Calculated results with some random noise added

Q: What does approximate HSE06 give for Be on the Ga site paired with Mg on the Ga site (BeGa–MgGa) in cubic gallium(III) arsenide?
A: The association energy (neutral pair from neutral constituents, isolated defects minus complex) is -0.62 eV.

Q: What does approximate HSE06 give for N in an interstitial position paired with N in an interstitial position (N_i–N_i) in 4H-carborundum (P6_3mc, No. 186) (remark: the host may rearrange around N_i–N_i(+2))?
A: The (0/+2) thermodynamic transition level above the valence band edge is 1.39 eV.

Task: estimate the approximate r2SCAN result for P migration by the interstitial mechanism in AlN (P63mc) (wurtzite, charge -1).
Answer: migration barrier for 3D diffusion 1.64 eV

Q: What does approximate HSE06 give for a substitutional Sb impurity paired with F in an interstitial position (Sb_Si–F_i) in c-elemental silicon?
A: The association energy (neutral pair from neutral constituents, isolated defects minus complex) is 1.82 eV.

Q: What does approximate HSE06 give for Al on Hf's site next to Sc on Hf's site in HfO2 (Pca21) (remark: the host may rearrange around Al_Hf–Sc_Hf(0))?
A: The association energy (Al_Hf (q = 0) + Sc_Hf (q = 0) -> (Al_Hf-Sc_Hf) (q = 0), isolated defects minus complex) is 0.73 eV.

Task: estimate the approximate HSE06 result for Ge on the La site paired with an O vacancy (GeLa–VO) in hexagonal lanthanum(III) oxide.
Answer: association energy (Ge_La (q = -1) + V_O (q = 0) -> (Ge_La-V_O) (q = -1), isolated defects minus complex) 1.03 eV

Q: What does approximate HSE06 give for Mo on the W site paired with a W vacancy (MoW–VW) in 2H-tungsten(IV) selenide?
A: The association energy (p-type limit, EF = Ev, isolated defects minus complex) is -0.03 eV.

Task: estimate the approximate HSE06 result for Ge on the Zr site paired with Ge on the Zr site (GeZr–GeZr) in monoclinic zirconium oxide (P2_1/c, No. 14).
Answer: association energy (Ge_Zr (q = -2) + Ge_Zr (q = 0) -> (Ge_Zr-Ge_Zr) (q = -2), isolated defects minus complex) 0.33 eV

Task: estimate the approximate HSE06 result for Ca on the Al site paired with Zr on the Al site (CaAl–ZrAl) in α-aluminium oxide (R-3c, No. 167).
Answer: (+1/+2) thermodynamic transition level above the valence band edge 0.51 eV

Q: What does approximate HSE06 give for a substitutional As impurity paired with H in an interstitial position (As_Ge–H_i) in germanium-I?
A: The association energy (As_Ge (q = +1) + H_i (q = -1) -> (As_Ge-H_i) (q = 0), isolated defects minus complex) is 1.05 eV.

Q: What does approximate r2SCAN give for Mn_i diffusion in cuprite dicopper oxide (charge state +1, unpaired electrons: 4) (remark: In r2SCAN a form with the displaced host atom further from the guest, or the host further rearranged, lies up to 0.3 eV below the lowest compact form)?
A: The migration barrier for 3D diffusion is 0.38 eV.

Q: What does approximate HSE06 give for F on the O site paired with Mg on the Al site (FO–MgAl) in rhombohedral perovskite lanthanum aluminum oxide?
A: The (+1/+2) thermodynamic transition level above the valence band edge is 0.03 eV.